Values estimated by a neural network for materials that may not exist (not simulated directly)

Formula & Space group & Theory & Result \\
\hline
Y9Fe4Cu2Pd9 & R3m & ML-r2SCAN & resistivity ρ at 300 K 68 micro-ohm cm \\
Rh4In3Pt2 & I4/mmm & ML-r2SCAN & formation energy per atom -0.35 eV atom⁻¹ \\